Estimates for ideal, clean interfaces

## R-3m Pt2Te3(0001) on Pm-3m ScPd3(110)
ML-r²SCAN+rVV10 results
work of separation: 1.73 J/m²

## TiSi2(021) (Cmcm) on top of γ-Ni(111)
ML-r²SCAN+rVV10 results
work of separation: 3.85 J/m²